Source of all values: a machine-learned model estimating the named method's output, not calculations or measurements. Some random noise has been added.

The ML-estimated HSE06 result for the pair binding energy (neutral charge states, negative if unbound) of Ga occupying one Ge site next to interstitial Pt in SiGe is about 1.1 eV.
What does ML-estimated HSE06 give for the total vacancy-dopant binding energy of the dopant-decorated vacancy GeSb3V in silicon (remark: all defects neutral)? 5.4 eV.
The ML-estimated HSE06 number for the total binding energy (energy released on assembling the neutral cluster from isolated neutral defects) of the dopant-decorated vacancy AsS3V in Ge is 8.1 eV.
For the ZnMg3V complex in Si, the ML-estimated HSE06 total complex binding energy (summed formation energies of the neutral constituents minus that of the neutral cluster) is about 6.5 eV.
The complex binding energy (sum of the two neutral formation energies minus that of the neutral pair) for one W atom in place of a host Ge atom paired with one C atom in place of a host Ge atom at nearest-neighbour distance in germanium, according to ML-estimated HSE06, is 0.72 eV.
At the ML-estimated HSE06 level, the pairing energy (isolated neutral defects minus neutral pair, positive if bound) for a vacant Ge site with Fe substituting for Si as its nearest neighbour in SiGe is 1.8 eV.
ML-estimated HSE06 | the nearest-neighbour configuration of substitutional Nb on the Si site and the In-on-Si substitution in Si | pair stabilization energy (energy saved by combining two neutral defects into a neutral complex) | 2.2 eV
ML-estimated HSE06 | SiGe, ordered as zinc blende (the real alloy is random) containing one Hf atom in an interstitial position and one Al atom in an interstitial position as nearest neighbours | binding energy (drop in energy from two distant neutral defects to one neutral pair) | 1.1 eV
Turning to an extra Co atom between lattice sites bound to a vacancy whose nearest neighbours include four S in Si (Fd-3m), the ML-estimated HSE06 trap binding energy (last interstitial only, all species neutral, positive if trapped) amounts to about 0.8 eV.
